NaTaCuAs2O8 [Aem2]
functional: ML-r2SCANh
E_form: -1.83 eV/atom